Surrogate-model predictions

ML-predicted HSE06 predicts that a complex of Li at an interstitial site and Te on the O sublattice at nearest-neighbour separation in quartz-type GeO2 (remark: shallow levels aren't counted) has a depth of the +1/-1 level below the CBM of 0.84 eV. estimated HSE06 predicts that vanadium (V, which isn't a vacancy) on Si's site next to interstitial K in 4H-SiC in P63mc (remark: shallow levels aren't counted) has a (+2/+1) thermodynamic transition level below the conduction band edge of 2.48 eV. ML-estimated HSE06 gives Si at a site normally held by Al immediately neighbouring a single Si atom replacing N in wurtzite AlN (remark: shallow levels aren't counted) a ε(+2/+1) measured down from the conduction band edge of 4.01 eV. surrogate HSE06 predicts that interstitial C next to interstitial N in diamond (remark: shallow levels aren't counted) has a transition level below conduction band (+1/0) of 3.77 eV.